At the ML-r2SCAN with HSE06 band edges level, Nb replacing Sn in barium hexafluorostannate (BaSnF6) (R-3) (optimal growth conditions for forming the defect) (remark: further charges may be stable) shows a defect formation enthalpy with the Fermi energy at midgap of -0.41 eV.